Rough figures, taken from calculations and perturbed at random

approximate HSE06 run on monoclinic HfO2, Si substituting for Hf next to one O atom in an interstitial position finished: binding energy of the complex formed via Si_Hf(0) + O_i(-2) → Si_Hf–O_i(-2) = 0.87 eV